# Machine-learning estimates for possibly hypothetical materials

1. ML PtS2 contacted by NiTe2: ML-r²SCAN+rVV10 unrelaxed interfacial cleavage energy 0.30 J m⁻²
2. monolayer ZrSe2 on Sb(01-12): ML-r²SCAN+rVV10 unrelaxed interfacial cleavage energy 0.36 J m⁻²
3. ML BiOCl contacted by Mo(110): ML-r²SCAN+rVV10 unrelaxed interfacial cleavage energy 0.89 J m⁻²
4. ML Bi2Se3 contacted by Zn(10-10): ML-r²SCAN+rVV10 unrelaxed interfacial cleavage energy 0.42 J m⁻²
5. monolayer h-BN on Fe(110): ML-r²SCAN+rVV10 unrelaxed interfacial cleavage energy 1.15 J m⁻²
6. ML antimonene contacted by Ga(010): ML-r²SCAN+rVV10 unrelaxed interfacial cleavage energy 0.97 J m⁻²
7. ML WSe2 contacted by In(001): ML-r²SCAN+rVV10 unrelaxed interfacial cleavage energy 0.37 J m⁻²
8. ML h-BN contacted by RuO2(110): ML-r²SCAN+rVV10 unrelaxed interfacial cleavage energy 0.42 J m⁻²
9. ML phosphorene contacted by Pt(110): ML-r²SCAN+rVV10 unrelaxed interfacial cleavage energy 3.75 J m⁻²
10. monolayer SnO on 1T-TaS2: ML-r²SCAN+rVV10 unrelaxed interfacial cleavage energy 0.24 J m⁻²
11. ML PdSe2 contacted by Ir(111): ML-r²SCAN+rVV10 unrelaxed interfacial cleavage energy 2.70 J m⁻²
12. monolayer WSe2 on Au(110): ML-r²SCAN+rVV10 unrelaxed interfacial cleavage energy 0.75 J m⁻²
13. ML MoS2 contacted by Mo(110): ML-r²SCAN+rVV10 unrelaxed interfacial cleavage energy 1.93 J m⁻²
14. ML GaTe contacted by TaSe2: ML-r²SCAN+rVV10 unrelaxed interfacial cleavage energy 0.26 J m⁻²
15. ML arsenene contacted by NiSi2(111): ML-r²SCAN+rVV10 unrelaxed interfacial cleavage energy 0.73 J m⁻²
16. ML BiOCl contacted by RuO2(110): ML-r²SCAN+rVV10 unrelaxed interfacial cleavage energy 0.43 J m⁻²
17. ML α-In2Se3 (tetrahedral In down) contacted by IrO2(110): ML-r²SCAN+rVV10 unrelaxed interfacial cleavage energy 1.08 J m⁻²
18. ML PdS2 contacted by PtTe2: ML-r²SCAN+rVV10 unrelaxed interfacial cleavage energy 0.29 J m⁻²
19. ML MoS2 contacted by TaC(100): ML-r²SCAN+rVV10 unrelaxed interfacial cleavage energy 0.79 J m⁻²
20. monolayer GaSe on ZrN(100): ML-r²SCAN+rVV10 unrelaxed interfacial cleavage energy 1.21 J m⁻²
21. ML PtS2 contacted by Sb(0001): ML-r²SCAN+rVV10 unrelaxed interfacial cleavage energy 0.26 J m⁻²
22. monolayer MoSi2N4 on NbC(100): ML-r²SCAN+rVV10 unrelaxed interfacial cleavage energy 0.46 J m⁻²
23. ML h-BN contacted by Re(10-10): ML-r²SCAN+rVV10 unrelaxed interfacial cleavage energy 0.72 J m⁻²
24. ML ZrNCl contacted by Ir(110): ML-r²SCAN+rVV10 unrelaxed interfacial cleavage energy 0.64 J m⁻²
25. monolayer GeS on Al(110): ML-r²SCAN+rVV10 unrelaxed interfacial cleavage energy 1.12 J m⁻²
26. ML TiS3 contacted by Cu(111): ML-r²SCAN+rVV10 unrelaxed interfacial cleavage energy 1.35 J m⁻²
27. ML α-In2Se3 (tetrahedral In down) contacted by VTe2: ML-r²SCAN+rVV10 unrelaxed interfacial cleavage energy 0.24 J m⁻²
28. ML MoSi2N4 contacted by Ti3C2Cl2: ML-r²SCAN+rVV10 unrelaxed interfacial cleavage energy 0.29 J m⁻²
29. ML SnSe contacted by Os(10-10): ML-r²SCAN+rVV10 unrelaxed interfacial cleavage energy 3.29 J m⁻²
30. ML BiOBr contacted by NiTe2: ML-r²SCAN+rVV10 unrelaxed interfacial cleavage energy 0.24 J m⁻²
31. ML HfSe2 contacted by Mg(10-10): ML-r²SCAN+rVV10 unrelaxed interfacial cleavage energy 0.64 J m⁻²
32. ML α-In2Se3 (tetrahedral In down) contacted by Pd(111): ML-r²SCAN+rVV10 unrelaxed interfacial cleavage energy 1.19 J m⁻²